These calculated values have been blurred a little, so none is exact

When oxygen in an interstitial position neighboring magnesium replacing silicon in 4H-silicon carbide is calculated with approximate HSE06 hybrid DFT, the binding energy (positive if they attract) (Mg_Si(0) + O_i(+1) → Mg_Si–O_i(+1)) is 1.32 eV.
We ran approximate HSE06 hybrid DFT on interstitial H next to interstitial H in 2H-MoS2 (space group P63/mmc) and found that its binding energy (positive if they attract) (H_i(0) + H_i(0) → H_i–H_i(0)) is 1.89 eV.
We ran approximate HSE06 hybrid DFT on Si on In's site next to Te on As's site in CuAu-I ordered InGaAs2 (space group P-4m2) (an ordered alloy) and found that its binding energy (positive if they attract) (between neutral defects) is -1.22 eV.
We ran approximate HSE06 hybrid DFT on titanium replacing hafnium neighboring aluminum replacing silicon in hafnium silicate (space group I41/amd, no. 141) and found that its binding energy (positive if they attract) (Al_Si(-1) + Ti_Hf(-2) → Al_Si–Ti_Hf(-3)) is -0.85 eV.
When tungsten replacing hafnium neighboring lanthanum replacing zirconium in HZO (space group Pc, no. 7) (compositionally ordered alloy) is calculated with approximate HSE06 hybrid DFT (remark: La_Zr–W_Hf(-7) may not be converged; some electrons of La_Zr–W_Hf(-7) may be the host's own; the host may rearrange around La_Zr–W_Hf(-7); some electrons of W_Hf(-6) may be the host's own; W_Hf(-6) may not be converged; the host may rearrange around W_Hf(-6)), the binding energy (positive if they attract) (La_Zr(-1) + W_Hf(-6) → La_Zr–W_Hf(-7)) is -0.61 eV.
We ran approximate HSE06 hybrid DFT on hydrogen in an interstitial position neighboring sulfur replacing phosphorus in zinc-blende indium phosphide (space group F-43m, no. 216) and found that its binding energy (positive if they attract) (S_P(+1) + H_i(+1) → S_P–H_i(+2)) is -0.55 eV.
When titanium replacing aluminum neighboring lanthanum replacing aluminum in α-alumina is calculated with approximate HSE06 hybrid DFT, the binding energy (positive if they attract) (La_Al(0) + Ti_Al(-1) + e⁻ → La_Al–Ti_Al(-2)) is 0.2 eV.
When a gallium self-interstitial neighboring calcium replacing gallium in monoclinic gallium oxide is calculated with approximate HSE06 hybrid DFT, the binding energy (positive if they attract) (Fermi level at mid-gap) is 1.63 eV.
When C on O's site next to Ta on Hf's site in HfO2 (space group Pca21) is calculated with approximate HSE06 hybrid DFT, the binding energy (positive if they attract) (between neutral defects) is 2.59 eV.
We ran approximate HSE06 hybrid DFT on Sn on Ga's site next to a vacancy of In in InGaZnO4 (space group P2/m) (an ordered alloy) (remark: Sn_Ga–v_In(-2) can rearrange into a lower defect; Sn_Ga–v_In can rearrange into a lower defect) and found that its binding energy (positive if they attract) (Fermi level at mid-gap) is 0.6 eV.
When the magnesium vacancy neighboring scandium replacing magnesium in periclase (magnesium oxide) is calculated with approximate HSE06 hybrid DFT, the binding energy (positive if they attract) (Sc_Mg(+1) + v_Mg(-2) → Sc_Mg–v_Mg(-1)) is 0.99 eV.
We ran approximate HSE06 hybrid DFT on hydrogen in an interstitial position neighboring silicon replacing indium in c-indium oxide and found that its binding energy (positive if they attract) (Fermi level at mid-gap) is -0.17 eV.